largely disordered TaCr on a-ZrO2 was studied in ML-r2SCAN meta-GGA (remark: a learned potential made the glass), where its W_sep (unrelaxed) equals 3.90 J m-2.

crystalline W3ReN4 on a-Al2O3 was studied in ML-r2SCAN meta-GGA (remark: a learned potential made the glass; this method failed a lab check), where its effective work function of the metal on the dielectric equals 5.12 eV.

Within ML-r2SCAN with HSE06 band edges, the MgGa2/BAs(001) interface (remark: this method failed a lab check) is found to have an electron barrier height of 1.21 eV.

La7Yb2Mg7C3S7N13 in R3m was studied in ML-r2SCAN meta-GGA, where its electron band mass equals 23.0 mₑ.

Within ML-DFT (PBEsol), the (001) surface of barium thulium telluride (BaTm3Te6) in C2/m, No. 12 is found to have a surface energy per unit area of 0.31 J m-2.

The (0001) surface of Sr-Pd compound Sr3Pd2 in R-3, No. 148 was studied in ML-r2SCAN+rVV10, where its vacuum work function equals 2.57 eV.

Within ML-r2SCAN with HSE06 band edges, Ni on Zn's site in Mg2ZnSeS2 in Cmc21 (remark: further charges may be stable) is found to have a (0/+) defect level above the top of the valence band of 0.56 eV.

Within ML-r2SCAN with HSE06 band edges, a hydrogen interstitial in strontium gold oxide (SrAu2O4) in I4_1/a, No. 88 (remark: further charges may be stable) is found to have a (0/+) defect level above the top of the valence band of 2.30 eV.

Within ML-G0W0 with spin-orbit coupling, lithium thallium oxide (LiTlO2) in I4_1/amd, No. 141 is found to have a predicted Eg of 1.44 eV.

Cu(111) on a HfGeO4(001) substrate was studied in ML-r2SCAN+rVV10 (remark: this method failed a lab check), where its work of separation W_sep equals 0.81 J m-2.

Within ML-RPBE, a Heusler Fe2TiAl(100) slab is found to have an E_ads(C) from RPBE of 0.95 eV.

amorphous Te49As24Sb15Si12 was studied in ML-r2SCAN meta-GGA (remark: a learned potential made the glass), where its static dielectric constant equals 22.7.